Within ML-DFT (r2SCAN), AlGaAs<sub>2</sub> (001) with a Hf<sub>5</sub>Sn<sub>3</sub> overlayer is found to have an interfacial energy σ of 0.16 J m-2. Within ML-DD-r2SCANH with spin-orbit coupling, Ag<sub>2</sub>Sc<sub>3</sub>NaTe<sub>3</sub>Se<sub>3</sub> (P-1) is found to have an estimated E<sub>gap</sub> of 1.32 eV. cubic GeTe (110)/hexagonal PtSb (10-10) was studied in ML-r2SCAN+rVV10 (remark: this method failed a lab check), where its ideal work of separation (W<sub>sep</sub>) equals 0.84 J m-2. Ta<sub>2</sub>Sr<sub>2</sub>O<sub>7</sub> (P2<sub>1</sub>) was studied in ML-r2SCAN, quasi-harmonic to first order, where its α<sub>V</sub>/3 at 300 K (r2SCAN) equals 9.2 10⁻⁶/K. Within ML-r2SCAN with HSE06's shift, Zr-Sr-O glass (cation ratio Zr:Sr = 52:48) (remark: a learned potential made the glass; this method failed a lab check) is found to have an estimated E<sub>g</sub> (Tauc) of 5.20 eV. Ag2HfS2 (P21/m) was studied in ML-DFT (r2SCAN), where its intrinsic resistivity at 300 K equals 48 micro-ohm cm. Within ML-r2SCAN+rVV10 with HSE06 band edges, monolayer ZrNCl on Zn(0001) (remark: this method failed a lab check) is found to have an n-type Schottky barrier height of 0.20 eV. the interface of InGaAs (In content 43.75%) with AlAsP (P content 43.75%) grown on GaAs<sub>0.5625</sub>P<sub>0.4375</sub>(001) was studied in ML-HSE06 + spin-orbit coupling (remark: this method failed a lab check), where its conduction band offset ΔE<sub>c</sub> (positive if lower in In<sub>0.4375</sub>Ga<sub>0.5625</sub>As) equals 0.14 eV. Co<sub>3</sub>NbTa<sub>2</sub>Si<sub>3</sub> (Imm2) was studied in ML-DFT (r2SCAN), where its compression modulus equals 228 GPa. Within ML-r2SCAN0, Cs<sub>2</sub>KBa<sub>2</sub>U<sub>2</sub>O<sub>12</sub>As (P-1) is found to have an ε(0) of 9.9. Within ML-DFT (r2SCAN), TiAc<sub>2</sub>Ba<sub>5</sub>Te<sub>5</sub>S<sub>5</sub> (Ima2) (for T = 300 K) is found to have an isotopically pure lattice thermal conductivity of 1.01 W m-1 K-1. The (01-12) surface of Zn<sub>2</sub>SiGeAs<sub>2</sub>Ru<sub>2</sub> (R-3m) was studied in ML-DFT (PBEsol), where its E<sub>surf</sub> equals 1.05 J m-2.